compound, symmetry, case, method, remark, result
Pm3Nb2P6, I4/mmm, (001) surface, ML-r²SCAN, -, surface energy 0.77 J/m2
Nb3 O16 Ti3 W2, P-1, -, ML-r²SCAN, -, energy of formation -2.79 eV/atom
"amorphous titanium-arsenic-tellurium-selenium (45 at.% Ti, 20 at.% As, 5 at.% Te and 30 at.% Se)", -, -, ML-r2SCAN+rVV10, a learned potential made the glass, Young's modulus 67 GPa
S3 Sb1 Sc1, P21/c, -, ML-r²SCAN, -, electronic permittivity 7.77
La3 Ni1 O6 S3 W1(30-31), P63/m, -, ML-r²SCAN, -, work function 4.73 eV
Ag1 Ba1 P1, P63/mmc, -, ML-r2SCAN+rVV10, -, bulk modulus 59 GPa
P213 RhSi (100)/Fm-3m Cs2GeF6 (111) interface, -, -, ML-r2SCAN+rVV10 with HSE06 band edges, this method failed a lab check, electron barrier 2.42 eV
Ag3In8, P-1, -, ML-r²SCAN, -, predicted band gap 0.00 eV
Al2 O5 Sn1, Pnnm, "(Sn_Al + Al_Sn) defect complex, charge: 0", ML-r²SCAN, -, energy to exchange two nearby atoms 0.93 eV
"F-43m GaAs (110) with a R-3m CdCl2 (0001) overlayer, fit 2", -, -, ML-r2SCAN+rVV10 with HSE06 band edges, -, valence offset (film less substrate) -3.64 eV
I4/m XeIF7 (112) with a P63/mmc MoSe2 (0001) overlayer, -, -, ML-r2SCAN+rVV10 with HSE06 band edges, -, valence offset (film less substrate) 3.95 eV
O8 Sr2 Zr3, C2/m, N replacing O, ML-r2SCAN with HSE06 band edges, further charges may be stable, transition level above valence band (0/-1) 1.99 eV
amorphous Si27.2Al11.1O43.2N18.5, -, -, ML-r2SCAN+rVV10, a learned potential made the glass, formation energy -2.37 eV/atom
BiMo9S4Br10, P-1, -, ML-r2SCAN+D4, -, mean lattice thermal conductivity with one isotope of each element at 300 K by the Boltzmann equation in r2SCAN 0.94 W/(m K)
Al1 H5 Rb2, Pnma, -, ML-r²SCAN, -, bulk modulus 19.6 GPa
Ca1 Cr1 O6 Pb2, P-1, -, ML-r2SCAN+rVV10, without LO-TO splitting, top optical phonon 890 cm-1
ordered YZrAl2.75In0.5Ga2.75(113), P-4m2, -, ML-r2SCAN+D4, -, work function 4.16 eV
ordered W0.25Mo0.75Fe2, P3m1, -, ML-r²SCAN, -, plasma frequency 2.65 eV
amorphous Al44Sn43Ag13 oxide, -, -, ML-r2SCAN+rVV10, a learned potential made the glass, Young's modulus 131 GPa
Al0.125Ga0.875As/AlAs0.6875P0.3125 on GaAs(001), -, -, ML-HSE06 + SOC, this method failed a lab check, hole barrier from the first layer into the second 0.62 eV
"film of Fm-3m Li2Te (111) on P-3m1 Sm2O2Se (01-11), fit 2", -, -, ML-r2SCAN+rVV10, this method failed a lab check, work of separation 0.59 J/m²
LaY11Al12N24, Pm, (10-1) surface, ML-r²SCAN, -, surface energy 1.55 J/m2
Li4 O12 Pb1 U3, Im-3m, -, ML-r²SCAN, -, hole mass 2.84 m_e
AgCoVO4, Pnma, Ag vacancy, ML-r2SCAN with HSE06 band edges, further charges may be stable, transition level above valence band (0/-1) 0.71 eV
amorphous Si76Ti12Al12 oxide, -, -, ML-r²SCAN, a learned potential made the glass, static dielectric constant 4.80
Pm-3m NdCd(110) on P2/c InNbO4(010), -, -, ML-r2SCAN+rVV10 with HSE06 band edges, this method failed a lab check; 4f levels left out, electron barrier 0.71 eV
MnFePdO, P21/m, -, ML-r²SCAN, -, energy of formation -0.82 eV/atom
Cu3 Mg1 Pd8 Sc1 Y4(001), Pm, -, ML-r²SCAN, -, work function 3.74 eV
Cd1 Rb1 Tb1 Te3, Cmcm, at 300 K, ML-r²SCAN, -, isotopically pure lattice thermal conductivity 0.86 W/(m K)
O24 Sn3 Sr5 Ti8(012), Pmm2, -, ML-r²SCAN, -, ionization energy 5.24 eV
ScPtIn2, Cmcm, -, ML-r²SCAN, -, predicted band gap 0.00 eV
Mg7 Pd3, Im-3m, "neutral vacant Mg site, Mg-rich", ML-r²SCAN, -, defect formation energy 1.42 eV